# Approximate values from a learned model for known or invented materials (not simulated directly)

Calculations on the (001) surface plane of GdBiCr2O8 in I-4m2, no. 119 with ML-r²SCAN+rVV10 yield a work function φ of 5.23 eV. Calculations on the AlAs0.8125Sb0.1875–In0.375Al0.625P heterointerface on a (001) GaAs0.625P0.375 substrate with ML-HSE06 + spin-orbit coupling (remark: this method failed a lab check) yield an Ec(second layer) - Ec(first layer) of 0.08 eV. With ML-r²SCAN with HSE06 band edges, we obtain for Pr on Y's site in Y2OS2 in P21/c (in the growth that favours it most) (remark: further charges may be stable) a defect formation enthalpy with the Fermi energy at midgap of 0.22 eV. Calculations on a-(Al2O3)0.235(HfO2)0.432(SiO2)0.333 with ML-r²SCAN+rVV10 (remark: a learned potential made the glass) yield a mass density ρm of 5.31 g/cm^3. With ML-r²SCAN+rVV10 with HSE06 band edges, we obtain for Ni on Ta's site in Ag3TaS4 in P-43m (remark: further charges may be stable) an acceptor level (0/−1) above Ev of 0.99 eV. With ML-GW (G₀W₀@r²SCAN), we obtain for MnFe7F16 in P63 an estimated bandgap energy of 3.35 eV. With ML-DFT-r2SCAN, we obtain for Nd2ZnFe2GeSe6 in P42/n, no. 86 a shear modulus G of 25.1 GPa. With ML-DFT-PBEsol, we obtain for Hf4CuSnC2 in P-6m2, no. 187 a bulk elastic modulus of 152 GPa. Calculations on the PbSn0.5Ti0.5O3–KTaO3 heterointerface on a (001) BaSnO3 substrate with an ML model of a dielectric-dependent hybrid + spin-orbit coupling (remark: this method failed a lab check) yield an Ev(first layer) - Ev(second layer) of 0.58 eV. Calculations on a Zr_{Er} center in Cs2NaErCl6 in Fm-3m, no. 225 (Δμ at the growth limit of lowest defect ΔHf) with ML-r²SCAN+rVV10 with HSE06 band edges (remark: further charges may be stable) yield a defect formation enthalpy with the Fermi energy at midgap of -0.61 eV. With ML-r²SCAN+rVV10, we obtain for GeAt2 in P-3m1, no. 164 an effective mass of holes of 0.78 m_e. Calculations on the InAs0.8125P0.1875–Zn0.5625Mg0.4375Se heterointerface on a (001) InP substrate with ML-HSE06 + spin-orbit coupling (remark: this method failed a lab check) yield an Ec(second layer) - Ec(first layer) of 0.88 eV. With ML-DFT-r2SCAN, we obtain for Na3Al3Sb2H6 in Pc, no. 7 an average electron effective mass of 0.52 m_e. Calculations on a-Ge11As16Sb34Te16Se23 (at.%) with an ML model of a learned potential yield a ρ_mass of 5.39 g/cm^3. Calculations on KThS2F in P21/m, no. 11 with ML-r²SCAN+rVV10 yield an estimated bandgap energy of 3.26 eV. Calculations on C3O2S2F4 in P21/c with ML-DFT-r2SCAN yield a clamped-ion permittivity ε∞ computed with the r2SCAN functional of 2.50. With ML-r²SCAN+U, we obtain for K5LiSi2Ni3Rh2O13 in C2/c, no. 15 (remark: without LO-TO splitting) a maximum zone-center phonon frequency (no LO-TO splitting) of 928 1/cm. With ML-DFT-r2SCAN, we obtain for HfMgSi3Au3 in P21/c, no. 14 an electron-phonon resistivity at 300 K of 41.0 micro-ohm cm. Calculations on Pm-3m MgPd(100) on Fm-3m BaO(100) with ML-r²SCAN+rVV10 (remark: this method failed a lab check) yield a separation work of 1.12 J/m². Calculations on K4U2Te8Pd8Pt5 in P-3m1, no. 164 with ML-DFT-HSE06 yield an estimated bandgap energy of 0.00 eV. Calculations on the WB/3C-SiC (110) interface with ML-DFT-r2SCAN yield a γ_int of 2.65 J/m². Calculations on a V_{As} center in Ca4SnAs4 in P-421c, no. 114 with ML-DFT-HSE06 (remark: further charges may be stable) yield an acceptor level (0/−1) above Ev of 1.02 eV. With ML-r²SCAN+rVV10, we obtain for Ge2H4N3S4PZn in P-1, no. 2 an average electron effective mass of 1.16 m_e. With an ML model of a learned potential, we obtain for a-Si0.87Sc0.07Ti0.06O1.684N0.187 a ρ_mass of 2.39 g/cm^3. With ML-r²SCAN+rVV10 with HSE06 band edges, we obtain for the Al2SiO5 (001)–Li (110) interface an n-type Schottky barrier height of 1.92 eV. With ML-DFT-r2SCAN, we obtain for Y3Fe2Ir4 in P-1, no. 2 a plasma frequency of 2.51 eV. Calculations on In0.375Al0.4375Ga0.1875As0.5625Sb0.4375/InAs0.875Sb0.125 on AlSb(001) with ML-HSE06 + spin-orbit coupling (remark: this method failed a lab check) yield an Ec(second layer) - Ec(first layer) of -0.73 eV. Calculations on La2AgAu4Y3 in P-4m2, no. 115 with ML-DFT-r2SCAN yield a plasma frequency of 3.12 eV. With ML-r²SCAN+rVV10, we obtain for CdGa2SnAs4 in C2/c, no. 15 a formation enthalpy of -0.26 eV atom⁻¹. With ML-HSE06 + spin-orbit coupling, we obtain for the GaAs0.4375Sb0.5625–GaAs0.875Sb0.125 heterointerface on a (110) GaAs substrate (remark: this method failed a lab check) an Ec(second layer) - Ec(first layer) of -0.02 eV. With an ML model of a dielectric-dependent hybrid + spin-orbit coupling, we obtain for KNbO3/KNb0.25Sb0.75O3 on SrSnO3(001) (remark: this method failed a lab check) an Ec(second layer) - Ec(first layer) of -0.46 eV. With ML-DFT-r2SCAN, we obtain for the (10-10) surface of Zn4InGaO7 in P63/mmc (from the bulk band edges) a valence band maximum below the vacuum level of 6.26 eV.